# Approximate values from a learned model

We ran ML-r2SCAN with HSE06 band edges on In at the Cd position in CdV2O6 (cadmium vanadium oxide) (space group C2/m) (at the chemical potential limit most favorable to the defect) (remark: further charges may be stable) and found that its defect formation energy E^f for a mid-gap Fermi level is -0.57 eV.
We ran ML-r2SCAN+rVV10 on a (10-1)-oriented CdAlGeAs3 surface (space group P21) and found that its ionization potential (IP) is 5.29 eV.
We ran ML-DFT (r2SCAN) on ZnGaZrInOx glass (Zn:Ga:Zr:In = 42:24:21:13) (remark: a learned potential made the glass) and found that its static dielectric constant is 15.6.
When ScTePt2AuSe (space group Pnma) is calculated with ML-r2SCAN+rVV10, the G is 26.8 GPa.
We ran ML-DFT (r2SCAN) on Ba3La2O6 (space group P-3m1) and found that its effective mass of electrons is 0.84 m₀.
When Sr2CaNbO6 (strontium calcium niobium oxide) (space group P21/c) is calculated with ML-DFT (r2SCAN), the ρ(300 K) is 112 μΩ cm.
When hexagonal Hf (10-11) on top of rhombohedral CaGa2As2 (10-14) is calculated with ML-r2SCAN+rVV10 with HSE06 band edges (remark: this method failed a lab check), the Schottky barrier height for electrons is 0.62 eV.
We ran ML-DFT (r2SCAN) on ScAsS3 (space group P21/m) and found that its electronic part of the relative permittivity at the r²SCAN level is 8.0.